Approximate values: calculated results with some random noise added.

Evaluating the metastable (0/-1) charge transition level below the CBM for interstitial H next to interstitial H in monoclinic HfO2 (P21/c) with approximate HSE06 gives 0.0 eV.
In approximate HSE06, the migration barrier in all three dimensions associated with nitrogen interstitial migration in zinc blende gallium monoarsenide (q=-1) is about 1.52 eV.
In the case of sample 1 of the junction between amorphous Ti$_{0.50}$Si$_{0.50}$ and the underlying Si with one S atom in an interstice of the film (site 2, coordination shell of 1 Ti and 4 Si), the segregation energy ΔE$_{seg}$ vs. bulk from approximate r2SCAN (VASP, relaxed) is about -2.46 eV.
Density functional theory with approximate HSE06 puts the metastable (+1/0) charge transition level below the CBM for O vacancy in ZrSiO4 (I41/amd) at about 3.86 eV.
Within approximate HSE06, the (+1/0) charge transition level below the CBM for O on C's site next to O on C's site in C (Fd-3m) comes to about 2.96 eV.
In this work, the energy of the highest-lying transition state in which the impurity atom moves for Se migration by the vacancy mechanism in ZnS (F-43m, zinc-blende, on S's site, paired with a vacancy of S, charge +2) at the approximate HSE06 level is 1.57 eV.
With approximate r2SCAN, the interface segregation energy E$_{seg}$ with respect to bulk Ge for tin occupying Ge or Si lattice sites at the interface of germanium on (111)-oriented silicon (areal density 1.95 × 10¹⁴ cm⁻²) is about -0.14 eV.
We consider chlorine interstitial migration in 4H-carborundum (q=-1), for which the approximate HSE06 barrier to migration along the (0 0 1) plane is 1.00 eV.
In the approximate r2SCAN+rVV10 description of the Sc(10$\bar{1}$0)/monolayer Bi$_{2}$Te$_{3}$ contact (remark: the sheet didn't stay whole), the unrelaxed work of adhesion is 4.0 J/m^2.
Based on approximate r2SCAN, the VBO (InAs − GaSb) for the InAs-on-GaSb(001) heterointerface is estimated at -0.5 eV.
For Si0.15625Ge0.84375/Si0.03125Ge0.96875 on Si0.125Ge0.875(001), approximate HSE06+SOC gives the VBO (Si$_{0.15625}$Ge$_{0.84375}$ − Si$_{0.03125}$Ge$_{0.96875}$) as 0.17 eV.
In the case of the complex formed by a magnesium-on-silicon substitution and a magnesium-on-silicon substitution (Mg$_\text{Si}$–Mg$_\text{Si}$) in α-quartz silicon(IV) oxide (remark: Mg_Si–Mg_Si can rearrange into a lower defect), the (-1/-2) charge transition level below the CBM from approximate HSE06 is about 3.77 eV.
Density functional theory with approximate r2SCAN puts the diffusion activation energy Q for migration of the Pd$_\text{Co}$–V$_\text{Co}$ pair in hcp cobalt metal at 2.22 eV.
The predicted (+1/-1) charge transition level above the VBM for P on Si's site in α-quartz SiO2 (P3221), using approximate r2SCAN, is about 4.8 eV.
